## bilayer La3Se2
ML-r2SCAN+rVV10 results
remark: this method failed a lab check
work of separation: 0.360 J/m²

## two-layer TiCl₂
ML-r2SCAN+rVV10 results
remark: this method failed a lab check
work of separation: 0.198 J/m²

## two-layer TaPd₂Se₂
ML-r2SCAN+rVV10 results
remark: this method failed a lab check
work of separation: 0.383 J/m²

## two-layer Ni₂SbSe₂
ML-r2SCAN+rVV10 results
remark: this method failed a lab check
work of separation: 0.492 J/m²